These calculated values have been blurred a little, so none is exact

- monoclinic hafnium oxide, complex formed by a Sc-on-Hf substitution and a H interstitial (Sc_{Hf}–H_{i}): approximate HSE06 binding energy (positive if they attract) (Sc_Hf(0) + H_i(+1) → Sc_Hf–H_i(+1)) 0.24 eV
- alpha-quartz silica, complex formed by a S-on-O substitution and a K interstitial (S_{O}–K_{i}): approximate HSE06 (remark: the host may rearrange around S_O–K_i(-1); the host may rearrange around K_i(-1)) binding energy (positive if they attract) (S_O(0) + K_i(-1) → S_O–K_i(-1)) 0.66 eV
- β-gallium oxide (space group C2/m), complex formed by a Ca-on-Ga substitution and a F-on-O substitution (Ca_{Ga}–F_{O}): approximate HSE06 transition level above valence band (+1/0) 0.52 eV